Machine-learning estimates, not calculations

With ML-predicted HSE06 hybrid DFT, we obtain for La on Si's site next to P on Si's site in 4H-SiC (P63mc) an Eb (EF at the CBM, isolated defects minus complex) of 0.66 eV. Calculations on interstitial Cr next to interstitial Fe in bixbyite In2O3 (Ia-3) with ML-predicted HSE06 hybrid DFT yield an Eb (Crᵢ⁰ + Feᵢ⁺¹ → (Crᵢ-Feᵢ)⁺¹, isolated defects minus complex) of 0.57 eV. Calculations on a vacancy–K defect pair (Va_O–Kᵢ) in alpha-quartz SiO₂ (P3₂21) with ML-predicted HSE06 hybrid DFT yield an Eb (Va_O⁺² + Kᵢ⁺¹ → (Va_O-Kᵢ)⁺³, isolated defects minus complex) of -1.18 eV. Calculations on Al on In's site next to Mo on Ga's site in CuAu-I ordered InGaAs2 (P-4m2) (an ordered alloy) with ML-HSE06 hybrid DFT yield an Eb (Al_In⁰ + Mo_Ga⁰ → (Al_In-Mo_Ga)⁰, isolated defects minus complex) of 0.03 eV. With surrogate HSE06 hybrid DFT, we obtain for a defect pair of indium on the tin site and rhenium on the tin site in rutile SnO<sub>2</sub> (P4<sub>2</sub>/mnm, tetragonal) an Eb (In_Sn⁻¹ + Re_Sn⁺² → (In_Sn-Re_Sn)⁺¹, isolated defects minus complex) of 1.07 eV. Calculations on Hf on La's site next to Re on Al's site in rhombohedral LaAlO3 (R-3c) with surrogate HSE06 hybrid DFT yield an Eb (neutral pair from neutral constituents, isolated defects minus complex) of 0.76 eV. With ML-estimated HSE06 hybrid DFT, we obtain for a Li–Cr defect pair (Li_Hf–Crᵢ) in monoclinic ZrHfO₄ (Pc) (ordered alloy phase) an Eb (neutral pair from neutral constituents, isolated defects minus complex) of 7.72 eV. With ML-HSE06 hybrid DFT, we obtain for a Ge–Ti defect pair (Ge_Mo–Ti_Mo) in molybdenite (MoS₂) (P6₃/mmc) an Eb (Ge_Mo⁰ + Ti_Mo⁻¹ → (Ge_Mo-Ti_Mo)⁻¹, isolated defects minus complex) of 0.17 eV.